Estimated by a model fitted to DFT

Q: What does ML-estimated HSE06 give for Cu on Hf's site next to interstitial Fe in monoclinic HfO2?
A: The neutral complex dissociation energy is 5.72 eV.

Q: What does estimated HSE06 give for In on the Al site paired with Ti on the Al site in corundum (Al2O3)?
A: The binding energy, neutral complex from neutral partners is 0.06 eV.

Q: What does ML-predicted HSE06 give for Hf on Ga's site next to interstitial Ga in wurtzite GaN (space group P63mc)?
A: The binding energy (positive if they attract) (Fermi level at the conduction band's bottom) is 0.65 eV.

Q: What does ML-predicted HSE06 give for a complex of a single In atom replacing Ge and As on the Ge sublattice at nearest-neighbour separation in rutile GeO2?
A: The binding energy of the complex formed via As_Ge(+1) + In_Ge(0) → As_Ge–In_Ge(+1) is 0.29 eV.

Task: estimate the surrogate HSE06 result for a nearest-neighbor pair of Lu in place of one Hf atom and substitutional Ga on the Hf sublattice in HfZrO4 (space group Pc) (an ordered alloy).
Answer: defect-pair binding energy for Ga_Hf(+1) + Lu_Hf(+1) → Ga_Hf–Lu_Hf(+2) 0.93 eV